Predictions of a model fitted to DFT for possibly hypothetical materials (not calculations)

[ML-r2SCAN+rVV10] CdGe3Se4 in R3m: ΔE_f = -0.29 eV per atom
[ML-r2SCAN meta-GGA] Nb3Re3Ni12As8H in C2/m: ΔE_f = -0.29 eV per atom